A fitted model's guesses for materials that may not exist (not first-principles results).

Calculations on HfZrTi2Si2 in I4mm with ML-r2SCAN yield a cohesive energy per atom of 5.89 eV atom⁻¹.

Calculations on MgNiCuZn in I-4m2 with ML-r2SCAN yield a cohesive energy per atom of 3.06 eV atom⁻¹.

With ML-r2SCAN, we obtain for Sr4AlNbO8 in Cm a cohesive energy per atom of 6.03 eV atom⁻¹.

With ML-r2SCAN, we obtain for AgZn19Ge20C40 in P1 a cohesive energy per atom of 4.97 eV atom⁻¹.